Surrogate-model predictions

compound & case & method & remark & result \\
\hline
ferroelectric orthorhombic HfO2 & In on Hf's site next to Mg on Hf's site & ML-HSE06 & shallow levels aren't counted & location of ε(-1/-3) above the valence band edge 1.56 eV \\
Hf0.5Zr0.5O2 in hafnia's polar orthorhombic form, with Hf and Zr in alternate (001) planes & Fe at a Hf site paired with In at a Hf site & ML-estimated HSE06 & shallow levels aren't counted & -3/-4 level, VBM-referenced 5.43 eV \\